# Output of a DFT surrogate for materials that may not exist

ML-r²SCAN run on amorphous Si59B33S8 oxide (remark: a learned potential made the glass) finished: static dielectric constant ε0 = 3.73
ML-r²SCAN run on amorphous Si86Ca14 oxynitride with 36% N (remark: a learned potential made the glass) finished: static dielectric constant ε0 = 6.93
ML-r²SCAN run on amorphous N58Al37Si5 oxide (remark: a learned potential made the glass) finished: static dielectric constant ε0 = 6.27
ML-r²SCAN run on melt-quenched amorphous SnInGaOx (Sn:In:Ga = 79:12:9) (remark: a learned potential made the glass) finished: static dielectric constant ε0 = 14.6
ML-r²SCAN run on melt-quenched amorphous Sr0.34Zn0.09Se0.57 (remark: a learned potential made the glass) finished: static dielectric constant ε0 = 14.4
ML-r²SCAN run on melt-quenched amorphous As0.36Te0.28S0.36 (remark: a learned potential made the glass) finished: static dielectric constant ε0 = 15.3
ML-r²SCAN run on melt-quenched amorphous Ta0.34Ge0.33Se0.33 (remark: a learned potential made the glass) finished: static dielectric constant ε0 = 17.3
ML-r²SCAN run on melt-quenched amorphous tungsten lutetium oxynitride (Lu/(W+Lu) = 0.25, N/(N+O) = 0.32) (remark: a learned potential made the glass) finished: static dielectric constant ε0 = 15.4
ML-r²SCAN run on amorphous La18In21Se42Te19 (remark: a learned potential made the glass) finished: static dielectric constant ε0 = 22.2
ML-r²SCAN run on amorphous Fe66Hf23Sr6Sc5 oxide (remark: a learned potential made the glass) finished: static dielectric constant ε0 = 16.4
ML-r²SCAN run on amorphous Sn54In16W16Si14 oxide (remark: a learned potential made the glass) finished: static dielectric constant ε0 = 12.8
ML-r²SCAN run on amorphous Cu93Zr7 oxide (remark: a learned potential made the glass) finished: static dielectric constant ε0 = 14.6
ML-r²SCAN run on amorphous Si81P11Al5Ti3 oxide (remark: a learned potential made the glass) finished: static dielectric constant ε0 = 4.04
ML-r²SCAN run on melt-quenched amorphous Si0.74Al0.2Ba0.06O1.84 (remark: a learned potential made the glass) finished: static dielectric constant ε0 = 5.03
ML-r²SCAN run on melt-quenched amorphous Al0.44Y0.29Ge0.27O1.64 (remark: a learned potential made the glass) finished: static dielectric constant ε0 = 11.3
ML-r²SCAN run on melt-quenched amorphous hafnium zirconium aluminum silicon oxynitride (Zr/(Hf+Zr+Al+Si) = 0.25, Al/(Hf+Zr+Al+Si) = 0.16, Si/(Hf+Zr+Al+Si) = 0.1, N/(N+O) = 0.3) (remark: a learned potential made the glass) finished: static dielectric constant ε0 = 20.0
ML-r²SCAN run on amorphous As79Zr21 oxynitride with 29% N (remark: a learned potential made the glass) finished: static dielectric constant ε0 = 13.4
ML-r²SCAN run on melt-quenched amorphous silicon aluminum oxynitride (Al/(Si+Al) = 0.16, N/(N+O) = 0.63) (remark: a learned potential made the glass) finished: static dielectric constant ε0 = 7.49
ML-r²SCAN run on amorphous Y41In18Se41 (remark: a learned potential made the glass) finished: static dielectric constant ε0 = 20.7
ML-r²SCAN run on melt-quenched amorphous Zr0.62Ti0.23Pb0.15O1.85 (remark: a learned potential made the glass) finished: static dielectric constant ε0 = 24.6
ML-r²SCAN run on melt-quenched amorphous P0.65Nb0.35O2.5 (remark: a learned potential made the glass) finished: static dielectric constant ε0 = 10.8
ML-r²SCAN run on melt-quenched amorphous Ge0.31As0.48Se0.21 (remark: a learned potential made the glass) finished: static dielectric constant ε0 = 17.5
ML-r²SCAN run on melt-quenched amorphous Fe0.47B0.53 (density 2.671 g/cm³) (remark: a learned potential made the glass) finished: static dielectric constant ε0 = 15.1
ML-r²SCAN run on melt-quenched amorphous Ta0.9Lu0.1O2.4 (remark: a learned potential made the glass) finished: static dielectric constant ε0 = 18.1